Output of a DFT surrogate for materials that may not exist

With ML-HSE06+SOC, we obtain for the AlGaSb (25% Al)–AlGaAs (62.5% Al) heterointerface (substrate: InP(001)) (remark: this method failed a lab check) an electron barrier from the first layer into the second of -0.2 eV.
Calculations on the GeSn (9.375% Sn)–SiGe (46.875% Ge) heterointerface (substrate: Ge(001)) with ML-HSE06+SOC (remark: this method failed a lab check) yield an electron barrier from the first layer into the second of -0.3 eV.
Calculations on Ge0.875Sn0.125/Al0.125Ga0.875As on Si0.5Ge0.5(001) with ML-HSE06+SOC (remark: this method failed a lab check) yield an electron barrier from the first layer into the second of 0.1 eV.
Calculations on the InAlP (93.75% In)–AlGaSb (25% Al) heterointerface (substrate: GaAs(001)) with ML-HSE06+SOC (remark: this method failed a lab check) yield an electron barrier from the first layer into the second of 0.2 eV.
With ML-HSE06+SOC, we obtain for In0.5Ga0.5P/AlAs0.5P0.5 on AlP0.75Sb0.25(001) (remark: this method failed a lab check) an electron barrier from the first layer into the second of -0.3 eV.
Calculations on the AlAsP (75% P)–InAlAs (75% In) heterointerface (substrate: GaAs(001)) with ML-HSE06+SOC (remark: this method failed a lab check) yield an electron barrier from the first layer into the second of 0.0 eV.
With ML-HSE06+SOC, we obtain for the Zn₀.₃₁₂₅Cd₀.₁₂₅Mg₀.₅₆₂₅S₀.₄₃₇₅Se₀.₅₆₂₅–ZnCdTe (81.25% Zn) heterointerface (substrate: InP(001)) (remark: this method failed a lab check) an electron barrier from the first layer into the second of 0.5 eV.
With ML-HSE06+SOC, we obtain for the InAlP (75% In)–In₀.₅Ga₀.₅As₀.₈₇₅Sb₀.₁₂₅ heterointerface (substrate: AlAs₀.₁₂₅Sb₀.₈₇₅(001)) (remark: this method failed a lab check) an electron barrier from the first layer into the second of -0.6 eV.
Calculations on the AlAsP (75% P)–In₀.₁₂₅Al₀.₃₇₅Ga₀.₅As₀.₆₂₅Sb₀.₃₇₅ heterointerface (substrate: InP(110)) with ML-HSE06+SOC (remark: this method failed a lab check) yield an electron barrier from the first layer into the second of 0.4 eV.
With ML-HSE06+SOC, we obtain for In0.3125Ga0.6875As0.75P0.25/GaAs0.9375P0.0625 on Ge(110) (remark: this method failed a lab check) an electron barrier from the first layer into the second of 0.1 eV.
Calculations on the In₀.₈₁₂₅Ga₀.₁₈₇₅As₀.₉₃₇₅Sb₀.₀₆₂₅–In₀.₂₅Al₀.₇₅P₀.₆₂₅Sb₀.₃₇₅ heterointerface (substrate: InAs(110)) with ML-HSE06+SOC (remark: this method failed a lab check) yield an electron barrier from the first layer into the second of 0.9 eV.
Calculations on Al0.0625Ga0.9375N/In0.25Ga0.75N on Al0.375Ga0.625N(0001) with ML-HSE06+SOC (remark: this method failed a lab check) yield an electron barrier from the first layer into the second of -0.8 eV.
Calculations on the InAlAs (12.5% In)–InGaAs (93.75% In) heterointerface (substrate: InP₀.₇₅Sb₀.₂₅(001)) with ML-HSE06+SOC (remark: this method failed a lab check) yield an electron barrier from the first layer into the second of -0.9 eV.
Calculations on the InAsP (75% P)–InAlP (68.75% In) heterointerface (substrate: InP(001)) with ML-HSE06+SOC (remark: this method failed a lab check) yield an electron barrier from the first layer into the second of 0.5 eV.
With ML-HSE06+SOC, we obtain for the AlGaAs (12.5% Al)–AlAs heterointerface (substrate: InSb(001)) (remark: this method failed a lab check) an electron barrier from the first layer into the second of 0.6 eV.
With ML-HSE06+SOC, we obtain for the InGaP (50% In)–AlAs heterointerface (substrate: Ge₀.₉₀₆₂₅Sn₀.₀₉₃₇₅(110)) (remark: this method failed a lab check) an electron barrier from the first layer into the second of 0.2 eV.
Calculations on the SiGe (50% Ge)–GaAsSb (25% Sb) heterointerface (substrate: Si₀.₅Ge₀.₅(001)) with ML-HSE06+SOC (remark: this method failed a lab check) yield an electron barrier from the first layer into the second of 0.2 eV.
Calculations on the GaAsSb (62.5% Sb)–Hg₀.₅Zn₀.₃₇₅Cd₀.₁₂₅Se heterointerface (substrate: In₀.₁₂₅Ga₀.₈₇₅As(001)) with ML-HSE06+SOC (remark: this method failed a lab check) yield an electron barrier from the first layer into the second of -1.0 eV.
With ML-HSE06+SOC, we obtain for the In₀.₂₅Al₀.₇₅As₀.₅P₀.₅–Si₀.₇₁₈₇₅Ge₀.₁₈₇₅Sn₀.₀₉₃₇₅ heterointerface (substrate: GaAs(001)) (remark: this method failed a lab check) an electron barrier from the first layer into the second of -0.3 eV.
With ML-HSE06+SOC, we obtain for the AlP–Zn₀.₈₁₂₅Mg₀.₁₈₇₅S₀.₆₈₇₅Te₀.₃₁₂₅ heterointerface (substrate: GaP(001)) (remark: this method failed a lab check) an electron barrier from the first layer into the second of 0.4 eV.
Calculations on the AlAsP (81.25% P)–InGaP (12.5% In) heterointerface (substrate: InP(001)) with ML-HSE06+SOC (remark: this method failed a lab check) yield an electron barrier from the first layer into the second of 0.2 eV.
With ML-HSE06+SOC, we obtain for the GaPSb (43.75% Sb)–GaPSb (68.75% Sb) heterointerface (substrate: GaAs(001)) (remark: this method failed a lab check) an electron barrier from the first layer into the second of -0.1 eV.
With ML-HSE06+SOC, we obtain for the GaAsSb (81.25% Sb)–AlAs heterointerface (substrate: GaAs(001)) (remark: this method failed a lab check) an electron barrier from the first layer into the second of -0.1 eV.
Calculations on the GaAsSb (81.25% Sb)–GaPSb (43.75% Sb) heterointerface (substrate: GaSb(001)) with ML-HSE06+SOC (remark: this method failed a lab check) yield an electron barrier from the first layer into the second of 0.0 eV.
With ML-HSE06+SOC, we obtain for the In₀.₃₇₅Ga₀.₆₂₅As₀.₈₁₂₅Sb₀.₁₈₇₅–InAlSb (75% In) heterointerface (substrate: In₀.₆₂₅Ga₀.₃₇₅Sb(001)) (remark: this method failed a lab check) an electron barrier from the first layer into the second of 1.0 eV.
Calculations on Al0.125Ga0.875As0.5625Sb0.4375/InSb on InSb(110) with ML-HSE06+SOC (remark: this method failed a lab check) yield an electron barrier from the first layer into the second of 0.7 eV.
With ML-HSE06+SOC, we obtain for the AlGaAs (12.5% Al)–ZnS₀.₂₅Se₀.₀₆₂₅Te₀.₆₈₇₅ heterointerface (substrate: GaAs(001)) (remark: this method failed a lab check) an electron barrier from the first layer into the second of 0.4 eV.
Calculations on In0.3125Ga0.6875Sb/Al0.625Ga0.375Sb on AlP(001) with ML-HSE06+SOC (remark: this method failed a lab check) yield an electron barrier from the first layer into the second of 0.0 eV.
Calculations on the AlGaAs (56.25% Al)–AlAs heterointerface (substrate: Si₀.₁₅₆₂₅Ge₀.₈₄₃₇₅(001)) with ML-HSE06+SOC (remark: this method failed a lab check) yield an electron barrier from the first layer into the second of -0.3 eV.
With ML-HSE06+SOC, we obtain for AlAs0.8125P0.1875/AlAs0.75Sb0.25 on GaAs(110) (remark: this method failed a lab check) an electron barrier from the first layer into the second of -0.1 eV.
Calculations on In0.125Al0.875P/InAs0.3125P0.6875 on AlAs0.6875P0.3125(001) with ML-HSE06+SOC (remark: this method failed a lab check) yield an electron barrier from the first layer into the second of -0.1 eV.
With ML-HSE06+SOC, we obtain for AlAs0.125Sb0.875/Cd0.6875Mg0.3125Se0.125Te0.875 on InSb(110) (remark: this method failed a lab check) an electron barrier from the first layer into the second of -0.1 eV.